{"formula": "Zn₂Si₂AsP₃", "sg": "C2, #5", "case": "hydrogen interstitial defect (Hᵢ), at the allowed chemical potentials that minimize its formation energy", "xc": "ML-r²SCAN with HSE06 band edges", "remark": "further charges may be stable", "formation energy (EF = Eg/2) [eV]": 1.74}
{"formula": "In₃AlSeO₅", "sg": "P3₁, #144", "case": "antimony replacing aluminum (SbAl)", "xc": "an ML model of the study of a defect (r²SCAN, against HSE06's band edges, with one trapped carrier's self-interaction removed)", "remark": "further charges may be stable", "formation energy of the defect with the Fermi level at mid-gap, under growth conditions that favour it [eV]": 0.06}
{"formula": "zirconium(IV) sulfide", "sg": "P3̄m1, #164", "case": "fluorine replacing sulfur (FS), at the allowed chemical potentials that minimize its formation energy", "xc": "ML-r²SCAN+rVV10 with HSE06 band edges", "remark": "further charges may be stable", "formation energy (EF = Eg/2) [eV]": 0.23}
{"formula": "Na₃Pb₂NbS₆", "sg": "C2/m, #12", "case": "niobium-site vacancy (VNb), at the allowed chemical potentials that minimize its formation energy", "xc": "ML-r²SCAN with HSE06 band edges", "remark": "further charges may be stable", "formation energy (EF = Eg/2) [eV]": 1.13}
{"formula": "indium sesquioxide", "sg": "Ia3̄, #206", "case": "carbon interstitial defect (Cᵢ)", "xc": "an ML model of the study of a defect (r²SCAN, against HSE06's band edges)", "remark": "further charges may be stable", "formation energy of the defect with the Fermi level at mid-gap, under growth conditions that favour it [eV]": 0.11}
{"formula": "dilead silicate", "sg": "P2₁/c, #14", "case": "aluminum replacing silicon (AlSi), at the allowed chemical potentials that minimize its formation energy", "xc": "ML-r²SCAN with HSE06 band edges", "remark": "further charges may be stable", "formation energy (EF = Eg/2) [eV]": 0.10}
{"formula": "CaAl2Si2O8", "sg": "P-1", "case": "Ce on Ca's site, in the growth that favours it most", "xc": "ML-r²SCAN with HSE06 band edges", "remark": "further charges may be stable", "formation energy (EF = Eg/2) [eV]": -0.49}
{"formula": "LaY₃V₄O₁₆", "sg": "C222, #21", "case": "oxygen-site vacancy (v_O), at the allowed chemical potentials that minimize its formation energy", "xc": "ML-r²SCAN with HSE06 band edges", "remark": "further charges may be stable", "formation energy (EF = Eg/2) [eV]": 0.31}